Ca2Zr2SiGeO10 (space group P2/c) / ML-r2SCAN+rVV10 / bandgap pressure coefficient αP 16 meV/GPa
K2PdP2 (space group Cmcm) / ML-r2SCAN+rVV10 / bandgap pressure coefficient αP -89 meV/GPa
Si3P2H6 (space group I213) / ML-DFT-r2SCAN / bandgap pressure coefficient αP -178 meV/GPa
Sr7In2Se6F8 (space group C2/m) / ML-DFT-r2SCAN / bandgap pressure coefficient αP 35 meV/GPa
CuNiCoF6 (space group C2/c) / ML-r2SCAN+U / bandgap pressure coefficient αP -24 meV/GPa
Mg3AgSn2BiSe8 (space group R3) / ML-r2SCAN+rVV10 / bandgap pressure coefficient αP -25 meV/GPa
C24H24CsN6O8S2 (space group P-1) / ML-r2SCAN+rVV10 / bandgap pressure coefficient αP -47 meV/GPa
Sr3TeSe2 (space group Immm) / ML-r2SCAN+rVV10 / bandgap pressure coefficient αP -57 meV/GPa
Li2Ti3Te3O16 (space group C2) / ML-DFT-r2SCAN / bandgap pressure coefficient αP 24 meV/GPa
TlSb2Se4Br (space group C2/m) / ML-r2SCAN+rVV10 / bandgap pressure coefficient αP -53 meV/GPa
Ca2CuRh3O8 (space group Cm) / ML-DFT-r2SCAN / bandgap pressure coefficient αP 5 meV/GPa
Na4Pb4(C2O4)3F6 (space group P-1) / ML-DFT-r2SCAN / bandgap pressure coefficient αP -52 meV/GPa
Ba5In3Br19 (space group I4/m) / ML-r2SCAN+U / bandgap pressure coefficient αP -17 meV/GPa
MnGe2O6 (space group P321) / ML-DFT-r2SCAN / bandgap pressure coefficient αP 39 meV/GPa
Zn3MoO6 (space group Pna21) / ML-r2SCAN+rVV10 / bandgap pressure coefficient αP -19 meV/GPa